# Predictions of a model fitted to DFT for possibly hypothetical materials (not first-principles results)

Calculations on PbSn2Zr3Gd2Eu4O21 (space group P-1) with ML-r2SCAN and HSE06 yield an electronic contribution to the dielectric constant of 4.30.
Calculations on an Y5Si3(0001) contact on Ge2Sb2Te5(0001) with ML-r2SCAN+rVV10 with HSE06 band edges (remark: this method failed a lab check) yield a barrier height ΦBn of 0.09 eV.
With ML-r2SCAN, we obtain for InCoNa2 (space group F-43m) a formation energy per atom of 0.19 eV atom⁻¹.
Calculations on Al5NiY3 (space group P63/mmc) with ML-r2SCAN yield a plasma frequency ωp of 2.75 eV.
With ML-HSE06 + spin-orbit coupling, we obtain for In0.3125Al0.6875As0.5625P0.4375/AlAs, strained to GaAs (110) (remark: this method failed a lab check) a valence-band offset (first layer minus the second layer) of 0.06 eV.
With ML-r2SCAN, we obtain for LaZn on amorphous ZrO2 (remark: a learned potential made the glass) an unrelaxed work of separation of 3.42 J/m^2.
With ML-r2SCAN, we obtain for MgZn3S4 (space group P-43m) an average linear thermal expansion coefficient at 300 K of 6.7 ×10⁻⁶ K⁻¹.
With ML-r2SCAN, we obtain for melt-quenched amorphous Fe46Hf7Ni35Ta12 (remark: a learned potential made the glass) a density (d) of 10.47 g cm⁻³.